Rough figures, taken from calculations and perturbed at random

wurtzite GaN, Beᵢ-B(Ga) associate
functional: approximate DFT-HSE06
binding energy (positive means attraction) for neutral defects: 1.73 eV

m-HfO₂, F(O)-C(O) associate
functional: approximate DFT-HSE06
remark: C_O–F_O(+5) may not be converged
binding energy (positive means attraction) for C(O)•••• + F(O)• -> (C(O)-F(O))•••••: -1.15 eV